Machine-learning estimates, not calculations

| Crystal | Functional | Remark | Result |
|---|---|---|---|
| Co2Si (001)/Te2SO7 (110) interface | ML-predicted r2SCAN+rVV10 | this method failed a lab check: work of separation | interface separation energy 1.4 J/m² |
| monoclinic MoO2 (100)/Ru (0001) interface | ML-predicted r2SCAN+rVV10 | - | interface separation energy 2.57 J/m² |
| ZnAl2O4 (100)/SrO (100) interface | ML-predicted r2SCAN+rVV10 | - | interface separation energy 1.34 J/m² |
| HfSiS (001)/BaSnF6 (10-10) interface | ML-predicted r2SCAN+rVV10 | this method failed a lab check: work of separation | interface separation energy 0.77 J/m² |
| Ga(010) on YAlO3(100) (orthorhombic perovskite structure) | ML-predicted r2SCAN+rVV10 | this method failed a lab check: a work of adhesion's change between two substrates | work of interfacial separation per unit area 0.93 J/m² |
| Ta2C (01-11)/AlNbO4 (20-1) interface | ML-predicted r2SCAN+rVV10 | this method failed a lab check: work of separation | interface separation energy 1.11 J/m² |
| Pm-3m PrMg(100) on Fm-3m Al(100) | ML-predicted r2SCAN+rVV10 | - | interface separation energy 2.33 J/m² |
| Ti3Al (0001)/MgPd (111) interface | ML-predicted r2SCAN+rVV10 | - | interface separation energy 3.38 J/m² |